At the ML-DFT (r2SCAN) level, Ru₂Ni₄ZnSn (P4/mmm, #123) shows a predicted band gap of 0.00 eV.
According to ML-DFT (r2SCAN), Ba2N3 (R-3m) has a predicted band gap of 0.00 eV.